Compound  Space group  System  Functional  Remark  Result
VSe<sub>2</sub>/1L GaS  -  -  ML-r²SCAN+rVV10  -  energy per unit area to separate the interface into unrelaxed slabs 0.3 J m⁻²
Ni<sub>10</sub>ScY  P4/mbm  -  ML-r2SCAN  -  unscreened plasma frequency 3.6 eV
amorphous Sb88B12 oxynitride with 80% N  -  -  ML-r²SCAN with HSE06's shift  a learned potential made the glass; this method failed a lab check  estimated Tauc gap 2.2 eV
SrBe2N2  P-3m1  N vacancy  ML-HSE06  further charges may be stable  donor level (+/0) above E<sub>v</sub> 2.7 eV
Sb(0001) in contact with YPO<sub>4</sub>(100) (zircon structure)  -  -  ML-r²SCAN+rVV10  this method failed a lab check  separation work 0.3 J m⁻²
ThFe6Se2S3Br8  C2/m  -  ML-r²SCAN+rVV10  -  K<sub>0</sub> 24 GPa
Zr4RhN2  Cmcm  (131) surface  ML-r2SCAN  -  r²SCAN adsorption energy of O -3.4 eV
amorphous Si<sub>0.81</sub>Ti<sub>0.11</sub>Mg<sub>0.08</sub>O<sub>1.42</sub>N<sub>0.333</sub>  -  -  ML-r2SCAN  a learned potential made the glass  estimated E<sub>g</sub> including tail states 2.3 eV